# Approximate values from a learned model for known or invented materials (not simulated directly)

Q: What does ML-r²SCAN with hybrid band edges give for the Sc<sub>2</sub>O<sub>3</sub>/InSb interface (remark: a learned potential made the glass; this method failed a lab check)?
A: The conduction-band offset ΔE<sub>c</sub> (Sc<sub>2</sub>O<sub>3</sub> minus InSb) is 3.16 eV.

Task: estimate the ML-r²SCAN with hybrid band edges result for the Hf<sub>0.5</sub>Nb<sub>0.5</sub>O<sub>1.93</sub>N<sub>0.21</sub>/4H-SiC interface (remark: a learned potential made the glass; this method failed a lab check).
Answer: conduction-band offset ΔE<sub>c</sub> (Hf<sub>0.5</sub>Nb<sub>0.5</sub>O<sub>1.93</sub>N<sub>0.21</sub> minus 4H-SiC) -0.25 eV

Q: What does ML-r²SCAN with hybrid band edges give for the Al<sub>0.5</sub>P<sub>0.5</sub>O<sub>1.45</sub>N<sub>0.36</sub>/SiGe interface (remark: a learned potential made the glass; this method failed a lab check)?
A: The conduction-band offset ΔE<sub>c</sub> (Al<sub>0.5</sub>P<sub>0.5</sub>O<sub>1.45</sub>N<sub>0.36</sub> minus SiGe) is 3.14 eV.

Task: estimate the ML-r²SCAN with hybrid band edges result for amorphous Zn0.8Hf0.2O1.2 on 4H-SiC (remark: a learned potential made the glass; this method failed a lab check).
Answer: conduction-band offset ΔE<sub>c</sub> (Zn<sub>0.8</sub>Hf<sub>0.2</sub>O<sub>1.2</sub> minus 4H-SiC) -1.24 eV